According to ML-DFT-r2SCAN, the (01-12) face of AlCd$_{3}$PSe$_{3}$ (space group R3m) has an ionization energy of 5.83 eV.
According to ML-DFT-r2SCAN, a NiSb contact to AlGaAs$_{2}$ (110) has an interface energy of 0.93 J/m².
According to ML-r2SCAN with HSE06 band edges, a Hf$_{2}$Cu contact to 6H-SiC (0001) (remark: this method failed a lab check) has an electron barrier of 0.92 eV.
According to ML-r2SCAN+rVV10 with HSE06 band edges, rhombohedral GeSb$_{2}$Te$_{4}$ (0001) covered by cubic Ca (111) (remark: this method failed a lab check) has an electron barrier of -0.15 eV.